Estimates, from a fitted model

Columns: ML-estimated elastic constant C11 [gigapascals]; ML-estimated bulk modulus [GPa]; ML-estimated thermal conductivity [W/(m K)]; ML-estimated shear modulus G [GPa]
In$_3$Pb: 44.0, 38.7, 38.1, 6.7
CdHCl: 36.1, 18.7, 1.36, 8.9
AgLaSe$_2$: 93, 56, 0.92, 24.4
Ta5Ge3: 375, 209, 9.7, 102
Ga$_8$Se: 83, 55, 21.7, 29.6
TbTa30Nb3: 262, 189, 27.7, 65
Tl$_{2.76}$Na$_{0.24}$SbSe$_3$: 33.0, 19.8, 0.299, 7.4
Mg$_{0.96}$Mn$_{0.04}$O$_2$H$_2$: 156, 41.3, 12.9, 36.7
SeF6: 8.9, 6.9, 1.47, 4.27
Sb$_{0.55}$As$_{1.45}$: 121, 45.6, 6.4, 28.8
ordered Li$_{0.5}$Rb$_{0.5}$Cl: 38.7, 20.3, 1.31, 10.1
Nb$_{0.96}$Zr$_{0.04}$: 237, 171, 33.0, 33.6
Ba$_{0.43}$K$_{0.57}$O$_2$: 61, 37.0, 1.41, 14.2
GaVS$_4$: 54, 25.9, 2.93, 15.1
Fe$_{2.925}$Ca$_{0.0778}$Ni$_{0.0032}$Mg$_{0.069}$Al$_{1.9}$Si$_3$O$_{12}$: 302, 178, 4.30, 94
LuInNi$_2$ [Fm$\bar{3}$m, No. 225]: 164, 115, 37.1, 49.4